Neural-network predictions for known or invented materials:

ML-r2SCAN+U predicts that K6Fe2O5 (Cm, #8) (at 300 K) has an isotopically pure lattice thermal conductivity of 1.01 W/(m K).
ML-r2SCAN predicts that KAuGe (P6_3/mmc, #194) has an estimated band gap of 0.00 eV.
ML-r2SCAN0 predicts that Ca6PaZn3F23 (Pca21) has an electronic permittivity of 2.15.
ML-r2SCAN predicts that the Mn–Se exchange defect in MnSe3P8 (Pm-3m, #221) (charge: 0) has an energy to exchange two nearby atoms of 2.39 eV.
ML-r2SCAN+rVV10 predicts that the CdSnAg2(12-1) surface (P2_1/c, #14) has a work function of 4.37 eV.
ML-r2SCAN gives the FeAl6Ge2(102) surface (P4mm, #99) a work function of 4.25 eV.
ML-r2SCAN predicts that Ta3Si/a-Al2O3, interfacial oxygen 2 nm⁻² (remark: a learned potential made the glass; this method failed a lab check) has an effective work function of 4.07 eV.
ML-r2SCAN predicts that K3LuCd2P10 (P3) has a bulk modulus of 28.2 GPa.
ML-PBEsol gives the BeCu8Si2OsW2(130) surface (Immm, #71) a surface energy of 2.10 J/m².
ML-r2SCAN+rVV10 with HSE06 band edges gives the Cu(001)–Li3PO4(110) (lithiophosphate structure) interface an electron barrier of 4.46 eV.
ML-r2SCAN+rVV10 gives a-Ta0.77Mg0.23O2.16 (remark: a learned potential made the glass) a Young's modulus of 98 GPa.
ML-r2SCAN+rVV10 predicts that amorphous Si71Zr29 oxynitride with 39% N (remark: a learned potential made the glass) has a Young's modulus of 129 GPa.
ML-r2SCAN+rVV10 gives the Pd19Al2Te30Br6(001) surface (P-1, #2) a work function of 5.87 eV.
ML-r2SCAN gives Sc3Ti2Co6Si9 (Pnma, #62) a shear modulus of 113 GPa.
ML-r2SCAN with HSE06 band edges gives a Sn_Br center in Sr10N5BrCl4 (R-3m, #166) (remark: further charges may be stable) a transition level above valence band (0/-1) of 1.37 eV.
ML-r2SCAN predicts that CaOsSi2 (Cmcm) has an estimated band gap of 0.00 eV.